README: all listed values are machine-learned estimates of what the stated method would give and should not be cited as calculations or measurements. Some random noise has been added.

The ML-estimated r2SCAN+rVV10 result for the work of separation of Mo (110) on TaN (112̄0) (ε-TaN type) with 2.6 B atoms per square nanometre where the two meet (remark: this method has passed no lab check, and failed one on pairs that react) is 3.07 J m-2.
With the ML-estimated r2SCAN+rVV10 functional, the relaxed film-substrate work of separation for the Os (0001)/δ-MoN-structured MoN (101̄0) interface with O at a coverage of 0.85 ML (remark: this method has passed no lab check, and failed one on pairs that react) works out to about 1.91 J m-2.
With exchange and correlation described by ML-estimated r2SCAN+rVV10, the relaxed separation energy per unit area for TaN (101̄0) (tungsten carbide type) covered first with F at 8.9 atoms per nm² and then with In (101) (remark: this method has passed no lab check, and failed one on pairs that react) is 1.12 J m-2.
Density functional theory with ML-estimated r²SCAN puts the work of separation after relaxation for a film of Pt (001) on Hf-ended orthorhombic perovskite-structured SrHfO₃ (010) with a sheet density of 6.0e14 B atoms per cm² at the interface (remark: not checked against measurements) at 1.7 J m-2.
If ML-estimated r²SCAN is used for the Rh (111)/HfO₂ (001) (tetragonal zirconia type) stack with an amount of B equivalent to 3/4 ML between the layers (remark: not checked against measurements), the resulting relaxed adhesion energy (work per area to split the interface, minimized over which surface keeps the impurity) is 1.8 J m-2.
ML-estimated r²SCAN predicts the work of separation for Cr (110) on rock salt-structured NbN (110) with 10.4 atoms/nm² of Mg where the two meet (remark: not checked against measurements) to be 2.3 J m-2.
For reference, the ML-estimated r²SCAN relaxed separation energy per unit area for Au (001) on CrB-structured VB (111) with 5.7 atoms/nm² of Cl trapped beneath the film (remark: not checked against measurements) is 0.4 J m-2.
With the ML-estimated r2SCAN+rVV10 functional, the interfacial work of separation for X1 oxyorthosilicate-structured La₂SiO₅ (100) covered first with Ti at 0.10 monolayer coverage and then with Co (0001) (remark: this method failed a lab check: a work of adhesion's change between two substrates) works out to 1.69 J m-2.
We report the ML-estimated r2SCAN+rVV10 relaxed separation work for A-type sesquioxide-structured La₂O₃ (0001) covered first with 11.8 atoms/nm² of Mn and then with CuZn (110) (remark: this method failed a lab check: a work of adhesion's change between two substrates) as about 1.83 J m-2.
